These calculated values have been blurred a little, so none is exact.

For C49-TiSi2 on Si(111), with segregated Cl (remark: this method failed its lab check), we find the approximate r²SCAN with HSE06 band edges hole barrier to be 0.6 eV.
Within the approximate r²SCAN+rVV10 with HSE06 band edges approximation, the hole barrier for P6222 NbSi2(0001) on P63/mmc K3As(0001) (remark: this method failed a lab check: a barrier's change between two metals on one substrate) takes the value 1.09 eV.
Within approximate r²SCAN+rVV10 with HSE06 band edges, the hole barrier for Pm-3m FeNi3(110) on F-43m ScPtSb(110) (remark: this method failed a lab check: a barrier's change between two metals on one substrate) comes to -0.68 eV.
We report the approximate r²SCAN+rVV10 with HSE06 band edges hole barrier for cubic gallium arsenide (110) with a monoclinic Pd5B2(100) overlayer (remark: this method failed a lab check: a barrier's change between two metals on one substrate) as 0.68 eV.
The approximate r²SCAN+rVV10 with HSE06 band edges hole barrier for foordite tin niobate (100) with a L12 ThRh3(111) overlayer (remark: this method failed a lab check: a barrier's change between two metals on one substrate) is 1.68 eV.
Going by approximate r²SCAN+rVV10 with HSE06 band edges, the hole barrier for the copper(110)/tin selenide monolayer junction (remark: the sheet didn't stay whole; this method failed a lab check: a barrier's change between two contacts, against spectra) should be 1.00 eV.
Using approximate r²SCAN with HSE06 band edges, we find that the hole barrier for the indium bismuthide/β-Ga2O3(100) metal-semiconductor junction (remark: this method failed its lab check) is about 3.19 eV.
For the amorphous La0.5Sc0.5O1.29N0.14/gallium nitride insulator-semiconductor interface (remark: a learned potential made the glass), the approximate r²SCAN with hybrid band edges hole barrier is about 0.1 eV.
For olivine-type beryllium aluminate (010) with an orthorhombic BaPd(010) overlayer (remark: this method failed a lab check: a barrier's change between two metals on one substrate), approximate r²SCAN+rVV10 with HSE06 band edges gives the hole barrier as 5.77 eV.
Here the hole barrier for the tungsten carbide/silicon(111) metal-semiconductor junction (remark: this method failed its lab check) is given by approximate r²SCAN with HSE06 band edges as about 0.0 eV.
In the approximate r²SCAN with hybrid band edges description of amorphous Y0.8Si0.2O1.6 on GaN (remark: a learned potential made the glass), the hole barrier is about 0.6 eV.
Using approximate r²SCAN+rVV10 with HSE06 band edges, we find that the hole barrier for tetragonal lead titanate (100) with a CrB-type tantalum monoboride (010) overlayer (remark: this method failed a lab check: a barrier's change between two metals on one substrate) is 2.83 eV.
With approximate r²SCAN+rVV10 with HSE06 band edges, the hole barrier for P6/mmm YGa2(10-11) on Cm ScAl3N4(010) [wurtzite (11-20)] (remark: this method failed a lab check: a barrier's change between two metals on one substrate) is 3.14 eV.
For the hole barrier of Im-3m Ra(100) on I4/mmm Ba4As2O(001) (remark: this method failed a lab check: a barrier's change between two metals on one substrate), approximate r²SCAN+rVV10 with HSE06 band edges yields 1.64 eV.
The approximate r²SCAN+rVV10 with HSE06 band edges data give the hole barrier for P6/mmm NbAu2(10-11) on P41212 SiO2(100) (remark: this method failed a lab check: a barrier's change between two metals on one substrate) as about 4.17 eV.
According to approximate r²SCAN with HSE06 band edges, the hole barrier for the platinum/Ga2AsP(110) metal-semiconductor junction (remark: this method failed a lab check: a barrier's change between two contacts on one III–V crystal; this method failed a lab check: a barrier's change between two nitrides or other such compounds on Si or Ge) equals about 0.8 eV.
